Surrogate-model predictions

When the Sb_C substitutional defect and Si on the C sublattice on neighbouring sites in 4H-SiC is calculated with estimated HSE06 (remark: shallow levels aren't counted), the position of the +3/+2 level above the VBM is 0.12 eV. We ran estimated HSE06 on S substituting for O next to a vacancy left by a missing O atom in hexagonal La2O3 (remark: shallow levels aren't counted) and found that its transition level above valence band (0/-2) is 4.97 eV. We ran estimated HSE06 on a vacant Hf site paired with a vacant Hf site in o-HfO2 [Pca21] (remark: shallow levels aren't counted) and found that its -2/-4 ionization level above the VBM is 2.13 eV. When the nearest-neighbour configuration of Fe occupying one Ga site and interstitial Cu in beta-Ga2O3 [C2/m] is calculated with ML-predicted HSE06 (remark: shallow levels aren't counted), the position of the +1/0 level above the VBM is 3.15 eV. We ran ML-HSE06 on the first-neighbour pair formed by Sc occupying one Zr site and Ti substituting for Zr in Hf0.5Zr0.5O2 in hafnia's polar orthorhombic form, with Hf and Zr in alternate (001) planes (remark: shallow levels aren't counted) and found that its -1/-2 level, VBM-referenced is 3.97 eV. When the As_N-H_i pair in wurtzite AlN is calculated with surrogate HSE06 (remark: shallow levels aren't counted), the transition level for +2/+1 relative to the VBM is 0.51 eV. When Zn in place of one Si atom beside Se substituting for O in α-quartz SiO2 is calculated with ML-predicted HSE06 (remark: shallow levels aren't counted), the +2/+1 thermodynamic level (from VBM) is 1.45 eV. We ran estimated HSE06 on the nearest-neighbour configuration of Sr substituting for Al and Ga occupying one Al site in α-Al2O3 (remark: shallow levels aren't counted) and found that its thermodynamic charge transition level (+1/0) from the valence band is 0.8 eV. When a B_Si substitution beside Ag substituting for Si in diamond cubic Si is calculated with estimated HSE06 (remark: shallow levels aren't counted), the energy of the +1/0 transition above the valence band top is 0.08 eV. We ran ML-estimated HSE06 on Y on Ge's site next to interstitial Na in rutile GeO2 (remark: shallow levels aren't counted) and found that its transition level above valence band (+1/0) is 0.35 eV. When a missing oxygen atom next to an extra, interstitial potassium atom in monoclinic ZrO2 is calculated with estimated HSE06 (remark: shallow levels aren't counted), the transition level above valence band (+1/0) is 4.61 eV.